Surrogate-model predictions

Q: What does ML-estimated r2SCAN+rVV10 give for rhombohedral yttrium oxyfluoride (0001) covered by cubic tin telluride (100)?
A: The separation work is 0.28 J/m².